Estimated by a model fitted to DFT

ML-estimated r2SCAN+rVV10 predicts that Pm-3m TbMg(110) on P4/mbm Hf3Si2(111) has a work of separation of 2.28 J/m².
ML-estimated r2SCAN+rVV10 gives Sn(100) on TaB(111) (CrB structure) (remark: this method has passed no lab check, and failed one on pairs that react) a work of separation of 2.31 J/m².
ML-estimated r2SCAN+rVV10 predicts that P6/mmm ScB2(0001) on P63mc ZnO(0001)A (remark: this method failed a lab check: work of separation) has a work of separation of 5.1 J/m².
ML-estimated r2SCAN+rVV10 predicts that Fm-3m LiI(111) on Pnma BaCu2Se2(101) has a work of separation of 0.85 J/m².